Estimated by a model fitted to DFT

When interstitial Co next to interstitial Fe in 2H-WSe2 (P63/mmc) is calculated with ML-predicted HSE06 (remark: shallow levels aren't counted), the (0/+) donor level above the valence band is 1.26 eV.
When S on O's site next to interstitial O in HfZrO4 (Pc) (an ordered alloy) is calculated with surrogate HSE06 (remark: shallow levels aren't counted), the (4+/6+) transition level above the valence band is 0.94 eV.